# A fitted model's guesses

ML-r2SCAN+rVV10 gives amorphous Sn45Ge28Zn27 oxide (remark: a learned potential made the glass) a ΔE$_{f}$ of -1.70 eV per atom. ML-r2SCAN+rVV10 predicts that amorphous Sb24Ge9Al67 (remark: a learned potential made the glass) has a ΔE$_{f}$ of 0.06 eV per atom. ML-r2SCAN+rVV10 gives amorphous Si59B41 oxynitride with 10% N (remark: a learned potential made the glass) a ΔE$_{f}$ of -2.58 eV per atom. ML-r2SCAN+rVV10 gives amorphous Ga$_{0.49}$Zn$_{0.46}$Sn$_{0.05}$O$_{1.295}$ (remark: a learned potential made the glass) a ΔE$_{f}$ of -1.81 eV per atom. ML-r2SCAN+rVV10 predicts that amorphous Zn64B13C9N14 at 2.131 g/cm³ (remark: a learned potential made the glass) has a ΔE$_{f}$ of 0.11 eV per atom. ML-r2SCAN+rVV10 predicts that amorphous Ti82Ni12Ge6 oxide (remark: a learned potential made the glass) has a ΔE$_{f}$ of -3.06 eV per atom. ML-r2SCAN gives Fe$_{58}$Hf$_{18}$Si$_{12}$Ta$_{12}$ glass (remark: a learned potential made the glass) a ΔE$_{f}$ of -0.07 eV per atom. ML-r2SCAN+rVV10 predicts that amorphous S$_{18}$Si$_{48}$Te$_{34}$ (remark: a learned potential made the glass) has a ΔE$_{f}$ of -0.09 eV per atom. ML-r2SCAN+rVV10 gives amorphous Ca$_{0.95}$Hf$_{0.05}$O$_{1.05}$ (remark: a learned potential made the glass) a ΔE$_{f}$ of -3.01 eV per atom. ML-r2SCAN+rVV10 predicts that amorphous Sc$_{0.42}$Al$_{0.33}$Sr$_{0.25}$O$_{x}$N$_{y}$ (N/(N+O) = 0.5) (remark: a learned potential made the glass) has a ΔE$_{f}$ of -2.41 eV per atom. ML-r2SCAN+rVV10 gives amorphous Ti$_{0.67}$Nb$_{0.25}$Mg$_{0.08}$O$_{2.045}$ (remark: a learned potential made the glass) a ΔE$_{f}$ of -3.16 eV per atom. ML-r2SCAN+rVV10 gives amorphous Ta$_{0.61}$Zn$_{0.39}$O$_{1.915}$ (remark: a learned potential made the glass) a ΔE$_{f}$ of -2.65 eV per atom. ML-r2SCAN+rVV10 predicts that amorphous Si$_{0.49}$B$_{0.46}$Al$_{0.05}$O$_{1.745}$ (remark: a learned potential made the glass) has a ΔE$_{f}$ of -2.79 eV per atom. ML-r2SCAN+rVV10 gives amorphous Ta85Y10Ti5 oxide (remark: a learned potential made the glass) a ΔE$_{f}$ of -3.12 eV per atom. ML-r2SCAN+rVV10 predicts that amorphous Al44Zn32La24 oxynitride with 19% N (remark: a learned potential made the glass) has a ΔE$_{f}$ of -2.56 eV per atom. ML-r2SCAN+rVV10 predicts that amorphous Ta$_{0.57}$Zr$_{0.37}$Ti$_{0.06}$O$_{2.285}$ (remark: a learned potential made the glass) has a ΔE$_{f}$ of -3.26 eV per atom.